formula	space group	case	theory	remark	result
AgV(SeO4)2	R-3	-	ML-r²SCAN+U	-	in-plane electron effective mass m*ab 5.0 m0
In2AlN3	Cmc21, #36	point defect H(i), defect formation energy minimized over growth conditions	ML-r²SCAN with HSE06 band edges	further charges may be stable	defect formation energy at the valence band maximum (q = +1) -0.40 eV
SrW2B2	I4/mmm	-	ML-r²SCAN	-	unscreened Drude plasma frequency ħω_p 3.23 eV
C16H14BN6Tl	P21, #4	-	ML-r²SCAN+rVV10 shifted to the HSE06 gap	-	real part of the complex refractive index at 589 nm 1.89
Sc3TiN4	Cmmm, #65	-	ML-r²SCAN	-	L* (CIELAB colour) 52.5
WAlRu2	Fm-3m, #225	-	ML-r²SCAN	-	mass per unit volume 12.2 g cm⁻³
V2CrMn	Fm-3m, #225	-	ML-r²SCAN	-	total density of states (TDOS) at EF 0.583 per eV per atom
Sr3B2N4	Cmce, #64	-	ML-r²SCAN shifted to the HSE06 gap	-	η_max of an ideal 0.5 μm thick solar cell (direct transitions only) 0.2 %
Rb3Cu5Se5	C2221	-	ML-r²SCAN	-	heat of formation with spin-orbit effects included -0.63 eV per atom
In2CrZr2Te6	C2/m	-	ML-r²SCAN+rVV10	-	net spin moment 0.001 Bohr magnetons per atom
Sr2Mg2Al	C2/c, #15	-	ML-r²SCAN	probably metallic, and in good metals electrons carry most of the heat	lower limit of lattice thermal conductivity 0.520 W/m-K
Au31InS16	R-3m, #166	T = 300 K	ML-r²SCAN	-	polycrystalline lattice thermal conductivity (100 nm grain size) 0.51 W/m-K
YIr3Al2	C2/m, #12	-	ML-r²SCAN	-	imaginary part of the interband dielectric function at 1.5 eV 27.3
YRhSi	Pnma	-	ML-r²SCAN	-	minimum plasma frequency 2.47 eV
Ti10Cu3Ni3Te22	I-4, #82	-	ML-r²SCAN+rVV10	-	bulk-to-shear modulus ratio 1.99
YSrAuBi	F-43m, #216	-	ML-r²SCAN+rVV10	-	mass-specific isochoric heat capacity at 298 K 0.166 J g⁻¹ K⁻¹
Y2In2GaCoO9	R3m, #160	-	ML-r²SCAN	-	ab-plane hole mass 6.1 m0
Ca3ZnB4	Pmmm, #47	-	ML-r²SCAN	-	DOS at the Fermi level 0.426 per eV per atom
CuGa3O3	P321, #150	-	ML-r²SCAN	-	maximum magnetic moment on an individual atom 0.238 μ_B
SrNbFeTiO6	R3	-	ML-r²SCAN+U	-	elastic constant C11 286 GPa
Ca2Au6Si3	P-62m, #189	-	ML-r²SCAN	-	intensity reflection coefficient at 650 nm 63.8 %
ordered K0.75Li0.25Br	Cmmm, #65	-	ML-r²SCAN+rVV10 shifted to the HSE06 gap	-	estimated absorption onset energy minus bandgap 0.044 eV
Er2TaNbB2O12	P-6m2	-	ML-r²SCAN	4f levels left out	estimated band-gap deformation potential dE_g/d ln V -0.11 eV
Sr2Ni2P2C	C2/m	-	ML-r²SCAN	-	highest plasma frequency ωp in any direction 4.28 eV
BaCa2Y6O12	P-6, #174	T = 300 K	ML-r²SCAN	-	median vg (heat carriers) 3.07 km s⁻¹
TiWGaN	P63mc, #186	-	ML-r²SCAN	-	minimum plasma frequency 2.33 eV
VOsSb	F-43m, #216	-	ML-r²SCAN+rVV10	-	cohesive energy (E_coh) 5.63 eV per atom
Y2Ni5Ge4As2Ir3	P-62m, #189	-	ML-r²SCAN	-	T_lum (film thickness 10 nm) 27.6 %
C8H12Cl2O4	P21/c, #14	point defect V(Cl)	ML-r²SCAN+rVV10 with HSE06 band edges	further charges may be stable	charge-state transition level (+/0) under the CBM 4.27 eV
BaLa2MgW2Se11	P1	-	ML-r²SCAN shifted to the HSE06 gap	-	real part of the complex refractive index at 589 nm 3.53
Y3NiSi2Al3	P-62m, #189	-	ML-r²SCAN	probably metallic, and in good metals electrons carry most of the heat	lower limit of lattice thermal conductivity 1.13 W/m-K
Y2Pd4Ge3As	P-4m2, #115	-	ML-r²SCAN	-	elastic constant C66 23.5 GPa